Read every value below as a machine-learned estimate of what the stated method would give, not as a calculation or measurement. Some random noise has been added.

The estimated HSE06 data give the pairwise binding energy for the 1NN complex of Cl on a host lattice site with the Nb interstitial in C (remark: all defects neutral) as 3.7 eV.
The short answer is that the estimated HSE06 binding energy (separated minus paired, all defects neutral) for a defect pair in Al2O3 (C2/m) with an extra Al atom between lattice sites next to S at a site normally held by O is -0.6 eV.
We consider bulk 2H-WSe2 containing one S atom in an interstitial position and vanadium at an interstitial site as nearest neighbours, for which the estimated HSE06 neutral binding energy (referenced to the two isolated neutral defects, positive if pairing is favoured) is 2.0 eV.
Note on a vacant N site immediately neighbouring one Sc atom in place of a host B atom in bulk hexagonal BN: neutral complex binding energy with estimated HSE06 is 2.9 eV.
The estimated HSE06 result for the binding energy (separated minus paired, all defects neutral) of a complex of a single Fe interstitial and one N atom in place of a host Se atom at nearest-neighbour separation in bulk 2H-WSe2 is about 2.26 eV.
The defect-pair binding energy (all species neutral, positive for attraction) obtained with estimated HSE06 for monolayer MoS2 with the Ba_Mo substitutional defect sitting right next to a single Ru adatom is 1.95 eV.
For a single Al atom replacing Si in the first coordination shell of the Fe_i defect in 3C-SiC, we find the estimated HSE06 complex binding energy (sum of the two neutral formation energies minus that of the neutral pair) to be about 2.42 eV.
Note that the estimated HSE06 pairing energy (isolated neutral defects minus neutral pair, positive if bound) for a complex of Li at an interstitial site and a single Zr interstitial at nearest-neighbour separation in β-Si3N4 is 1.1 eV.
In the estimated HSE06 description of the Be-on-In substitution and an interstitial Cr atom in adjacent positions in the InP (F-43m) lattice (remark: all defects neutral), the pair binding energy is 2.0 eV.
For reference, the estimated HSE06 neutral-pair binding energy for a complex of Pd substituting for Al and substitutional Cl on the N site at nearest-neighbour separation in wurtzite AlN is about 3.3 eV.
[estimated HSE06] The neutral-pair binding energy (positive when the pair is more stable than its separate neutral parts) for zinc-blende GaSb with Sc at an interstitial site sitting right next to the Fe-on-Ga substitution is 1.4 eV.
At the estimated HSE06 level, the neutral complex binding energy for a defect pair in 4H-SiC with Ti at a site normally held by Si next to one Fe atom in an interstitial position is about 1.1 eV.
For monoclinic HfO2 in which a single O vacancy has captured an interstitial Fe atom, the binding energy (neutral pair relative to its separate neutral parts, positive if bound) at the estimated HSE06 level of theory is 1.6 eV.
Applied to C containing interstitial Ni and Cr at an interstitial site as nearest neighbours (remark: all defects neutral), estimated HSE06 gives the defect-pair binding energy as 3.8 eV.
For Ti substituting for Zn paired with one Cl atom in an interstitial position at nearest-neighbour distance in ZnO (P63mc), estimated HSE06 gives the binding energy (cost of moving the two defects far apart, all species neutral) as about 3.1 eV.
The table lists the estimated HSE06 neutral-pair binding energy for the 1NN complex of a vacant O site with an interstitial Hf atom in Cu2O (Pn-3m) as about 0.4 eV.
Turning to the nearest-neighbour configuration of an extra F atom between lattice sites and the N-on-O substitution in anatase TiO2 (remark: all defects neutral), the estimated HSE06 defect-pair binding energy amounts to 0.9 eV.
The table lists the estimated HSE06 binding energy (energy released when two neutral defects form a neutral pair) for the nearest-neighbour pair of an empty O lattice site and one Fe atom in place of a host Zn atom in ZnO (P63mc) as about 0.5 eV.
